formula  symmetry  system  theory  remark  result
rhombohedral Na3Y4NpCuS10  R-3m, rhombohedral  -  ML-DFT (r2SCAN)  -  lattice contribution to the thermal conductivity at 300 K (directional average, single isotope per element, r2SCAN + BTE) 1.68 W m⁻¹ K⁻¹
tetragonal TiPb2O6  I4/mmm, tetragonal  -  ML-r²SCAN+U  -  E_form -1.70 eV/atom
cubic Ir  Fm-3m, cubic  Ru at infinite dilution  ML-DFT (r2SCAN)  -  solution energy E_sol (elemental solute reference) -0.16 eV
C8H2Cl2O4Zn  P21/c  -  ML-hybrid DFT (HSE06)  -  estimated band gap 4.23 eV
V2Se  P4/nmm  (001) surface  ML-DFT (r2SCAN)  -  work function 4.20 eV
orthorhombic Y2ScPtAu2In3  Amm2, orthorhombic  -  ML-DFT (r2SCAN)  -  E_form -0.92 eV/atom
Ca2Zr7O16  R-3  Co on Zr's site, in the growth that favours it most  ML-r²SCAN with HSE06 band edges  further charges may be stable  formation energy for EF in the middle of the band gap 1.03 eV
orthorhombic FeGe2Pt2Au  Cmce, orthorhombic  neutral Fe vacancy (V_Fe), Fe-rich  ML-DFT (r2SCAN)  -  defect formation energy 0.42 eV
BaMg2(AsO4)2  P21/c  Mg on Ba's site, in the growth that favours it most  ML-r²SCAN with HSE06 band edges  further charges may be stable  formation energy for EF in the middle of the band gap 1.66 eV
cubic CdTe (111)A/cubic PbS (111) junction  -  -  ML-r²SCAN+rVV10 with HSE06 band edges  -  valence-band edge of CdTe above that of PbS -0.44 eV
triclinic Ca4Mg2Br2N3F  P-1, triclinic  -  ML-r²SCAN+rVV10  -  E_form -1.77 eV/atom
AlRe/a-Al2O3 interface  -  -  ML-DFT (r2SCAN)  a learned potential made the glass; this method failed a lab check  effective work function 3.82 eV
a-Ge40S33Si27  -  -  ML-r²SCAN+rVV10  a learned potential made the glass  formation energy E_f -0.12 eV/atom
orthorhombic HgZn2O3 (010)  Amm2, orthorhombic  -  ML-DFT (r2SCAN)  -  surface energy per unit area 0.71 J/m²
hexagonal DyAlB4 (11-21)  P6/mmm, hexagonal  -  ML-DFT (r2SCAN)  -  surface energy per unit area 1.94 J/m²
amorphous Hf70Pb15Si15 oxide  -  -  ML-r²SCAN with HSE06's shift  a learned potential made the glass; this method failed a lab check  estimated optical band gap Eg from the Tauc plot 4.48 eV